A fitted model's guesses for possibly hypothetical materials (not first-principles results).

orthorhombic silver magnesium hydride (Ag₂MgH₄) (Cmmm, No. 65) by ML-DFT-r2SCAN => hole mass 0.6 m_e
triclinic CsGe₃H₄C₃NO₃ (P1̄, No. 2) by ML-r2SCAN+rVV10 => hole mass 3.0 m_e
monoclinic rubidium thallium iodide (Rb₅TlI₆) (C2/m, No. 12) by ML-r2SCAN+rVV10 => hole mass 6 m_e
RbIrF5 (C2/c) by ML-DFT-r2SCAN => hole mass 8 m_e
monoclinic Li₂SrSiSe₄ (Cm, No. 8) by ML-r2SCAN+rVV10 => hole mass 0.8 m_e
tetragonal cesium sodium mercury fluoride (CsNa₂Hg₂F₇) (I4/mmm, No. 139) by ML-DFT-r2SCAN => hole mass 1.8 m_e
monoclinic TeSeH₂ (P2₁, No. 4) by ML-DFT-r2SCAN => hole mass 0.8 m_e
CuGa5S8 (F-43m) by ML-DFT-r2SCAN => hole mass 1.3 m_e
W3MoB4Se11S (P-3m1) by ML-DFT-r2SCAN => hole mass 0.9 m_e
Mn2TiS6 (P-3m1) by ML-r2SCAN+rVV10 => hole mass 0.6 m_e
monoclinic MgNiSb₂O₇ (Cm, No. 8) by ML-HSE06 with spin-orbit coupling where it matters, averaged at 300 K, over all directions => mean hole mass in HSE06 5 mₑ
rhombohedral SrMn(BO₃)₂ (R3̄, No. 148) by ML-DFT-r2SCAN => hole mass 4 m_e
monoclinic MgSe₂O₅ (C2/c, No. 15) by ML-DFT-r2SCAN => hole mass 2.0 m_e
monoclinic CdGeV₂O₈ (C2/m, No. 12) by ML-DFT-r2SCAN => hole mass 2.0 m_e
rhombohedral BaSrScSbO₆ (R3, No. 146) by ML-DFT-r2SCAN => hole mass 2.5 m_e
Mg2Sc2Te5 (P-3m1) by ML-r2SCAN+rVV10 => hole mass 0.6 m_e